Rough figures, taken from calculations and perturbed at random

| Compound | Symmetry | System | Method | Remark | Result |
|---|---|---|---|---|---|
| ZrO2 | - | vacancy-assisted In on Zr sites (with V_Zr) with charge -5, monoclinic | approximate HSE06 | The guest and the vacancy have formal charges of one sign, so they may repel, and be kept together only by the definition | migration barrier (along [0 0 1]) 2.23 eV |
| quartz (SiO2) | P3221 | F-on-O substitution next to substitutional As on the Si site | approximate HSE06 | - | fixed-charge binding energy for As_Si(-1) + F_O(+1) → As_Si–F_O(0) 3.94 eV |
| MgO | Fm-3m | B in place of one Mg atom paired with an extra, interstitial H atom | approximate HSE06 | at or just beyond a band edge in HSE06 | ε(0/-2) − E_V 6.52 eV |
| 4H-SiC | - | one Mg atom in place of a host Si atom directly beside the P-on-Si substitution | approximate HSE06 | - | binding energy in the neutral charge state 2.55 eV |